Rough figures, taken from calculations and perturbed at random.

We consider Pm-3m LaSn3(110) on I4mm Pb2ZrTiO6(100) [perovskite (110)] (remark: this method failed a lab check: a barrier's change between two metals on one substrate), for which the approximate r²SCAN+rVV10 with HSE06 band edges n-type barrier height is 0.56 eV.
Approximate PBE0 E_bind for Sn_Zn[+1] + Sn_Zn[+1] ⇌ (Sn_Zn–Sn_Zn)[+2] (isolated defects minus complex) for the complex formed by Sn replacing Zn and Sn replacing Zn in wurtzite ZnO (P6_3mc): -0.12 eV.
Note that the approximate HSE06 migration barrier along [0 1 0] for diffusion of interstitial Si in ordered crystalline InGaZnO4 (P2/m, 4+ charge state) (remark: In r2SCAN a form with the displaced host atom further from the guest, or the host further rearranged, lies up to 0.4 eV below the lowest compact form) is about 1.3 eV.
Approximate r²SCAN with HSE06 band edges predicts the p-type barrier height for the ZrO2/crystalline ZrAlN2 interface (remark: a learned potential made the glass; doubtful) to be about 4.9 eV.
Checked the approximate HSE06 migration barrier within the (0 0 1) plane for diffusion of interstitial O in hexagonal BN (P6_3/mmc, 2- charge state) and got 0.0 eV.
Our approximate r²SCAN+rVV10 with HSE06 band edges estimate of the p-type barrier height for Pmn21 WTe2(001) on Fm-3m NaI(110) (remark: this method failed a lab check: a barrier's change between two metals on one substrate) is 1.50 eV.
Property: activation barrier for 3D migration (upper bound); system: diffusion of interstitial Au in wurtzite BeO (P6_3mc, 1- charge state) (remark: In r2SCAN a form with the displaced host atom further from the guest, or the host further rearranged, lies up to 0.3 eV below the lowest compact form); approximate r2SCAN value: about 1.7 eV.
Evaluating the partition energy E_part (in In0.5Ga0.5As − in InP) for substitutional Sc on the Ga or In site at the In0.5Ga0.5As/InP(001) heterointerface (1.43×10¹⁴ atoms/cm²) with approximate r2SCAN gives about 0.2 eV.
Q: What is the approximate r²SCAN (VASP, relaxed, spin orbit: False) dopant segregation energy referenced to the bulk for In for Si in plane 2 (site 4, with 1 Zr and 4 Si as neighbours) at a contact of amorphous Zr0.50Si0.50 on Si, sample 3? A: about -1.5 eV.
In the case of diffusion of interstitial F in bulk 2H-MoS2 (P6_3/mmc, 1- charge state) (remark: r2SCAN's barrier changed by -0.11 eV from the smaller supercell to the larger, so it may not be converged in the cell's size), the migration barrier within the (0 0 1) plane from approximate r2SCAN is about 0.78 eV.
Entry for the GaP/Si(001) heterojunction with N replacing an interfacial Si atom (1.69×10¹⁴ atoms/cm²) (remark: another sort of site lies lower): approximate r2SCAN segregation energy from bulk Si = about -0.57 eV.
With approximate HSE06, the E_bind for neutral defects (isolated defects minus complex) for Ga on Al's site next to Mg on Al's site in wurtzite AlN (P63mc) is about 0.17 eV.
In the case of the complex formed by F replacing O and C replacing O in low quartz (SiO2) (remark: C_O–F_O(+1) has rearranged away from the named sites; C_O–F_O(0) has rearranged away from the named sites), the (+1/0) thermodynamic transition level above the valence band edge from approximate r2SCAN is about 1.18 eV.
This section concerns ML WSSe (S side down) on a graphite electrode, whose Wad (unrelaxed) in approximate r²SCAN+rVV10 is 0.2 J/m2.
The approximate r2SCAN functional places the metastable acceptor ionization energy (0/-1) for Zr on Sc's site in cubic Sc2O3 (Ia-3) at about 4.24 eV.
For vacancy-mediated Zn diffusion on the Ta sublattice in bcc Ta (Im-3m), we find the approximate r2SCAN diffusion activation energy Q to be 3.7 eV.
Approximate HSE06 acceptor ionization energy (0/-1) for the complex formed by Be replacing Si and As replacing Si in 4H-SiC (P6_3mc): about 0.64 eV.
